Machine-learning estimates, not calculations

1. tetragonal silver pertechnetate (112) on top of β-PbF2(111): ML-r2SCAN+rVV10 work of separation (WoS) 0.44 J m⁻²
2. hexagonal Pt2Ge(10-10) on top of cubic SrHg(110): ML-r2SCAN+rVV10 work of separation (WoS) 2.52 J m⁻²
3. CrB-type nickel monoboride (010) on top of hexagonal SrCuAs(10-10): ML-r2SCAN+rVV10 (remark: this method failed a lab check: work of separation) work of separation (WoS) 1.58 J m⁻²
4. TiAl(101) on HfC(110) (rock salt structure): ML-r2SCAN+rVV10 (remark: this method has passed no lab check, and failed one on pairs that react) interfacial cleavage energy 4.99 J m⁻²